* AgZn2AsSe4 in I-42m, no. 121: ML-r2SCAN + SOC r2SCAN gap with the coupling 0.80 eV
* AsPWO7 in P1, no. 1: ML-r2SCAN + SOC r2SCAN gap with the coupling 1.94 eV
* GaAs3Au2Cl12 in Pm, no. 6: ML-r2SCAN + SOC r2SCAN gap with the coupling 2.10 eV
* NaH2PO4 (sodium dihydrogen phosphate) in Pna21, no. 33: ML-r2SCAN + SOC r2SCAN gap with the coupling 6.13 eV
* Ta2TiCO9 in Cc: ML-r2SCAN + SOC r2SCAN gap with the coupling 2.93 eV
* RhSBr in C2/m, no. 12: ML-r2SCAN + SOC r2SCAN gap with the coupling 0.99 eV
* FrRbIn2Cl8 in P21, no. 4: ML-r2SCAN + SOC r2SCAN gap with the coupling 4.26 eV
* RbSrCdCl5 in C2/c: ML-r2SCAN + SOC r2SCAN gap with the coupling 4.65 eV